| formula | functional | remark | separation energy per unit area [J/m²] |
|---|---|---|---|
| two-layer GeAs2S6 | ML-r2SCAN+rVV10 | this method failed a lab check | 0.262 |
| two-layer TcO3Cl | ML-r2SCAN+rVV10 | this method failed a lab check | 0.227 |
| two-layer MoNBr3 | ML-r2SCAN+rVV10 | this method failed a lab check | 0.184 |
| two-layer Cu2Br3O10 | ML-r2SCAN+rVV10 | this method failed a lab check | 0.440 |
| bilayer La2PI2 | ML-r2SCAN+rVV10 | this method failed a lab check | 0.207 |
| two-layer CrOCl | ML-r2SCAN+rVV10 | this method failed a lab check | 0.238 |
| two-layer CaSO3 | ML-r2SCAN+rVV10 | this method failed a lab check | 0.302 |
| two-layer RbInP2Se6 | ML-r2SCAN+rVV10 | this method failed a lab check | 0.244 |
| two-layer WSSe | ML-r2SCAN+rVV10 | this method failed a lab check | 0.353 |
| two-layer Fe3S4 | ML-r2SCAN+rVV10 | this method failed a lab check | 0.381 |
| bilayer Al2Sn2O5(OH)4 | ML-r2SCAN+rVV10 | this method failed a lab check | 0.534 |
| bilayer LaGeTe | ML-r2SCAN+rVV10 | this method failed a lab check | 0.333 |
| Bi bilayer (group 64) | ML-r2SCAN+rVV10 | this method failed a lab check | 0.374 |
| two-layer MoGeSe4 | ML-r2SCAN+rVV10 | this method failed a lab check | 0.319 |
| two-layer Cd2Tl2Se5 | ML-r2SCAN+rVV10 | this method failed a lab check | 0.345 |
| two-layer TaNiTe2 | ML-r2SCAN+rVV10 | this method failed a lab check | 0.372 |
| two-layer SrP2Se6 | ML-r2SCAN+rVV10 | this method failed a lab check | 0.253 |
| two-layer CuS | ML-r2SCAN+rVV10 | this method failed a lab check | 0.382 |
| two-layer CuSn3NH4Se | ML-r2SCAN+rVV10 | this method failed a lab check | 0.400 |
| two-layer KLa3H3O3 | ML-r2SCAN+rVV10 | this method failed a lab check | 0.358 |
| two-layer ThTe3 | ML-r2SCAN+rVV10 | this method failed a lab check | 0.294 |
| two-layer GaSiTe | ML-r2SCAN+rVV10 | this method failed a lab check | 0.255 |
| bilayer K2MgS2O6(H2O)2 | ML-r2SCAN+rVV10 | this method failed a lab check | 0.456 |
| bilayer Pt2TlSe3 | ML-r2SCAN+rVV10 | this method failed a lab check | 0.478 |